At the ML-DFT-r2SCAN level, amorphous Fe80P8B12 (remark: a learned potential made the glass; the modulus is about 15% above a fully relaxed glass's) shows a Young's modulus of elasticity of 157 GPa.

At the ML-r2SCAN+rVV10 level, C$_{30}$N$_6$P$_{29}$Si$_{35}$ glass (2.071 g/cm3) (remark: a learned potential made the glass) shows a Young's modulus of elasticity of 112 GPa.

According to ML-r2SCAN+rVV10, Ba$_{0.9}$Ga$_{0.1}$ glass (remark: a learned potential made the glass) has a Young's modulus of elasticity of 16.3 GPa.

At the ML-r2SCAN+rVV10 level, amorphous Ga82Zn18 oxide (remark: a learned potential made the glass) shows a Young's modulus of elasticity of 108 GPa.

According to ML-r2SCAN+rVV10, SiBO$_x$N$_y$ glass (Si:B = 56:44, O:N = 60:40) (remark: a learned potential made the glass) has a Young's modulus of elasticity of 96 GPa.

At the ML-r2SCAN+rVV10 level, Te$_{67}$Zr$_{33}$ glass (remark: a learned potential made the glass) shows a Young's modulus of elasticity of 33.5 GPa.

According to ML-r2SCAN+rVV10, La$_{0.51}$Sc$_{0.33}$Te$_{0.16}$O$_{1.58}$ glass (remark: a learned potential made the glass) has a Young's modulus of elasticity of 82 GPa.

At the ML-r2SCAN+rVV10 level, Ge$_{0.67}$Ti$_{0.33}$O$_2$ glass (remark: a learned potential made the glass) shows a Young's modulus of elasticity of 57 GPa.

According to ML-r2SCAN+rVV10, Ga$_{87}$N$_{13}$ glass (2.592 g/cm3) (remark: a learned potential made the glass) has a Young's modulus of elasticity of 114 GPa.

At the ML-r2SCAN+rVV10 level, As$_7$Ge$_{10}$Sb$_{41}$Se$_{42}$ glass (remark: a learned potential made the glass) shows a Young's modulus of elasticity of 23.6 GPa.

According to ML-r2SCAN+rVV10, Hf$_{0.74}$Ti$_{0.19}$La$_{0.07}$O$_{1.965}$ glass (remark: a learned potential made the glass) has a Young's modulus of elasticity of 138 GPa.

According to ML-r2SCAN+rVV10, Ge$_{64}$Si$_8$Te$_{28}$ glass (remark: a learned potential made the glass) has a Young's modulus of elasticity of 50.0 GPa.

At the ML-r2SCAN+rVV10 level, Al$_{0.58}$Si$_{0.27}$Hf$_{0.15}$O$_{1.71}$ glass (remark: a learned potential made the glass) shows a Young's modulus of elasticity of 123 GPa.

According to ML-r2SCAN+rVV10, amorphous Zn46Al24Sn18Ga12 oxide (remark: a learned potential made the glass) has a Young's modulus of elasticity of 114 GPa.

At the ML-r2SCAN+rVV10 level, amorphous Ge5Te58S37 (remark: a learned potential made the glass) shows a Young's modulus of elasticity of 17.6 GPa.

At the ML-r2SCAN+rVV10 level, In$_{0.73}$B$_{0.17}$Sn$_{0.1}$O$_{1.55}$ glass (remark: a learned potential made the glass) shows a Young's modulus of elasticity of 104 GPa.